Estimated by a model fitted to DFT

According to estimated HSE06, N_O–V_O in monoclinic HfO2 has a binding energy Eb for N_O^{4+} + V_O^{2+} → (N_O–V_O)^{6+} (> 0 is attractive) of -1.09 eV.

At the ML-predicted HSE06 level, As_O–F_O in monoclinic ordered Hf0.5Zr0.5O2 (Pc, no. 7) (an ordered alloy) shows a binding energy Eb for neutral pair from neutral constituents (> 0 is attractive) of 3.24 eV.

At the ML-HSE06 level, C on Ca's site next to Si on Ca's site in CaF2 (Fm-3m) shows a binding energy Eb for C_Ca^{0} + Si_Ca^{2+} → (C_Ca–Si_Ca)^{2+} (> 0 is attractive) of 1.55 eV.

According to surrogate HSE06, Al on Ga's site next to Al on In's site in InGaZnO4 (P2/m) (an ordered alloy) has a binding energy Eb for n-type limit, EF = Ec (> 0 is attractive) of 0 eV.